Formula & Symmetry & System & Method & Electron effective mass [m_0] \\
\hline
Tl2Sr(TeO3)2 & C2/m & - & ML-r²SCAN+rVV10 & 0.6 \\
RbMgInAs2 & Pnma & carriers: electrons & ML-HSE06 with spin-orbit coupling where it matters, over all directions & 0.13 \\
Hg(HF)F2·H2O & C2/m & - & ML-r²SCAN+rVV10 & 0.6 \\
CsNaTcF6 & R3c & - & ML-r²SCAN+rVV10 & 27 \\